Machine-learning estimates, not calculations

Calculations on Fm-3m Ni(100) on I4/mcm W2B(001) with estimated r2SCAN+rVV10 yield an interface separation energy of 6.28 J m⁻².
With estimated r2SCAN+rVV10, we obtain for Pm-3m ZrRu(110) on Fm-3m Mg2Si(110) (remark: this method failed a lab check: work of separation) an interface separation energy of 2.98 J m⁻².
Calculations on tetragonal HfH₂(101) on orthorhombic InVO₄(010) with estimated r2SCAN+rVV10 (remark: this method failed a lab check: work of separation) yield an interface separation energy of 1.97 J m⁻².
With estimated r2SCAN+rVV10, we obtain for tetragonal W₂B(101) on rock-salt CdO(100) (remark: this method failed a lab check: work of separation) an interface separation energy of 2.38 J m⁻².